ML-hybrid DFT (HSE06) predicts that an In_Cd center in Cd₅TeS₄ (space group I-4m2, no. 119) (remark: further charges may be stable) has a (0/+1) thermodynamic transition level above the valence band edge of 1.34 eV.